Surrogate-model predictions

Within surrogate HSE06, the Be_i-Cu_i complex in 4H-SiC is found to have a binding energy with the Fermi level at the conduction band's bottom of 0.84 eV.

Within ML-HSE06, one Be atom in place of a host Si atom and substitutional Mg on the Hf site side by side in hafnon (HfSiO4) (remark: shallow levels aren't counted) is found to have a transition level above valence band (-2/-3) of 2.32 eV.